Formula & Space group & Case & Functional & Filled surface-state position with respect to the VB maximum [eV] \\
\hline
CaCd$_{2}$V$_{2}$O$_{8}$ & No. 166 & (0001) face & ML-DFT (r2SCAN) & 0.18 \\
CrGeTcF$_{6}$ & No. 102 & (100) face & ML-r²SCAN+U & 0.21 \\
BaSrF6 & R-3m & (01-12) surface & ML-r²SCAN+U & 0.20 \\
CaY2O4 & Fd-3m & (100) surface & ML-DFT (r2SCAN) & 0.50 \\
TlDyP$_{4}$O$_{12}$ & No. 15 & (20-1) face & ML-DFT (r2SCAN) & 0.54 \\
GeNbSbO$_{6}$ & No. 143 & (11-20) face & ML-DFT (r2SCAN) & 0.24 \\
ordered Ba$_{0.8}$Ca$_{0.2}$Se & No. 166 & (10-17) face & ML-r²SCAN+rVV10 & 0.23 \\
Rb2PoO3 & C2/m & (110) surface & ML-DFT (r2SCAN) & 0.24 \\